Approximate values from a learned model (not simulated directly).

[ML-r²SCAN+rVV10 with HSE06 band edges] Re(0001) bonded to La2O3(0001): electron barrier height = 1.87 eV
[ML-r²SCAN+rVV10 with HSE06 band edges] V(110) bonded to YF3(001): electron barrier height = 3.39 eV
[ML-r²SCAN+rVV10 with HSE06 band edges] Pt(111) bonded to BaO-terminated BaZrO3(001): electron barrier height = 2.58 eV
[ML-r²SCAN+rVV10 with HSE06 band edges] Ni(001) bonded to SrF2(110): electron barrier height = 3.69 eV
[ML-r²SCAN+rVV10 with HSE06 band edges] Tl(0001) bonded to CaO(110): electron barrier height = 2.03 eV
[ML-r²SCAN+rVV10 with HSE06 band edges] Pb(001) bonded to BiOCl(001): electron barrier height = -0.15 eV
[ML-r²SCAN+rVV10 with HSE06 band edges] Ti(0001) on Li3PO4(010) (lithiophosphate structure): electron barrier height = 2.95 eV
[ML-r²SCAN+rVV10 with HSE06 band edges] Sn(100) bonded to PbF2(111): electron barrier height = 2.12 eV